These calculated values have been blurred a little, so none is exact

formula  space group  system  theory  remark  result
monoclinic gallia  -  complex formed by F on the O site and a missing O atom  approximate HSE06 hybrid DFT  -  binding energy (positive if they attract) (Fermi level at the conduction band's bottom) 0.13 eV
cubic yttrium(III) oxide (Y2O3)  Ia-3, cubic  C–vacancy pair moving on the O sublattice, bixbyite, q=0  approximate HSE06 hybrid DFT  -  migration barrier (in all three dimensions) 2.67 eV
2H-aluminium nitride  -  complex formed by Y on the Al site and a missing N atom  approximate HSE06 hybrid DFT  -  transition level above valence band (0/-1) 4.87 eV
zinc-blende ZnSe  -  complex formed by Li on the Zn site and a missing Se atom  approximate HSE06 hybrid DFT  -  transition level above valence band (+1/-1) 1.53 eV
4H-carborundum  P63mc, hexagonal  Ga on the Si site  approximate HSE06 hybrid DFT  -  transition level above valence band (0/-1) 1.11 eV
cubic zinc(II) sulfide (ZnS)  F-43m, cubic  Ga–vacancy pair moving on the Zn sublattice, zinc-blende, q=-1  approximate HSE06 hybrid DFT  -  migration barrier (in all three dimensions) 1.56 eV
Cu2O  Pn-3m  Cl on O's site next to Cl on O's site  approximate HSE06 hybrid DFT  the host may rearrange around Cl_O(-1)  binding energy (positive if they attract) (Cl_O(-1) + Cl_O(+1) → Cl_O–Cl_O(0)) 0.95 eV
alpha-gallium(III) nitride  -  complex formed by B on the Ga site and a missing Ga atom  approximate HSE06 hybrid DFT  B_Ga–v_Ga can rearrange into a lower defect  binding energy (positive if they attract) (B_Ga(0) + v_Ga(0) → B_Ga–v_Ga(0)) 0.05 eV
tetragonal hafnium orthosilicate (HfSiO4)  I41/amd, tetragonal  complex formed by B on the Si site and H at an interstitial site  approximate HSE06 hybrid DFT  -  binding energy (positive if they attract) (B_Si(-1) + H_i(+1) → B_Si–H_i(0)) 1.14 eV
monoclinic indium gallium zinc oxide (InGaZnO4)  P2/m, monoclinic  complex formed by Mg on the Zn site and Sn on the Ga site, ordered alloy  approximate HSE06 hybrid DFT  -  binding energy (positive if they attract) (between neutral defects) 0.68 eV
corundum (aluminium oxide)  -  complex formed by F on the O site and Hf on the Al site  approximate HSE06 hybrid DFT  some electrons of F_O–Hf_Al(-3) may be the host's own; some electrons of Hf_Al(-2) may be the host's own  binding energy (positive if they attract) (F_O(-1) + Hf_Al(-2) → F_O–Hf_Al(-3)) 2.53 eV
2H-MoS2  P63/mmc  N on S's site next to N on S's site  approximate HSE06 hybrid DFT  N_S–N_S(-2) has its parts in two layers  binding energy (positive if they attract) (Fermi level at mid-gap) -0.1 eV
cubic magnesia (MgO)  Fm-3m, cubic  F–vacancy pair moving on the O sublattice, rock-salt, q=+3  approximate HSE06 hybrid DFT  The guest and the vacancy have formal charges of one sign, so they may repel, and be kept together only by the definition  migration barrier (in all three dimensions) 1.83 eV
cubic carbon (C)  Fd-3m, cubic  migration of the N interstitial, diamond-cubic, q=0, unpaired electrons: 1  approximate r2SCAN meta-GGA  -  migration barrier (in all three dimensions) 1.94 eV
monoclinic hafnium zirconate (HfZrO4)  Pc, monoclinic  complex formed by a missing Zr atom and H at an interstitial site, ordered alloy  approximate HSE06 hybrid DFT  v_Zr can rearrange into a lower defect  binding energy (positive if they attract) (v_Zr(-4) + H_i(+1) → v_Zr–H_i(-3)) 1.78 eV
monoclinic HfO2  P21/c  Ca on Hf's site next to Si on Hf's site  approximate HSE06 hybrid DFT  the host may rearrange around Ca_Hf–Si_Hf(+1); a lower state of Ca_Hf–Si_Hf(+1) may be missing; the host may rearrange around Ca_Hf(0)  binding energy (positive if they attract) (Ca_Hf(0) + Si_Hf(+1) → Ca_Hf–Si_Hf(+1)) 1.26 eV
zinc-blende gallium(III) arsenide  F-43m, cubic  Cu on the Ga site  approximate HSE06 hybrid DFT  -  transition level below conduction band (-1/-2) 0.4 eV
bixbyite indium sesquioxide  -  complex formed by Hf on the In site and Hf on the In site  approximate HSE06 hybrid DFT  -  binding energy (positive if they attract) (Fermi level at mid-gap) -0.42 eV
cubic boron nitride (BN)  F-43m, cubic  complex formed by C on the B site and C on the B site  approximate HSE06 hybrid DFT  -  transition level above valence band (+2/+1) 4.37 eV
monoclinic ZrO2  P21/c  Ga on Zr's site  approximate HSE06 hybrid DFT  the host may rearrange around Ga_Zr(+1)  transition level above valence band (+1/0) 0.05 eV
hexagonal beryllia (BeO)  P63mc, hexagonal  migration of the Au interstitial, wurtzite, q=+1  approximate r2SCAN meta-GGA  -  migration barrier (within the (0 0 1) plane) 1.29 eV
diamond cubic elemental silicon  -  complex formed by substitutional Sb and C at an interstitial site  approximate HSE06 hybrid DFT  -  transition level above valence band (+2/+1) 0.15 eV
GaP  F-43m  Zr migration by the interstitial mechanism, zinc-blende, charge +1, unpaired electrons: 3  approximate r2SCAN meta-GGA  If the spin changes on the way, to 1 unpaired electrons, the barrier in r2SCAN could be as low as 1.49 eV; If the spin changes on the way, to 1 unpaired electrons, the barrier in HSE06 could be as low as 1.59 eV  migration barrier (in all three dimensions) 2.17 eV
CuAu-type InGaAs2  -  complex formed by Si on the In site and Te on the As site, ordered alloy  approximate HSE06 hybrid DFT  -  binding energy (positive if they attract) (Fermi level at the valence band's top) -0.29 eV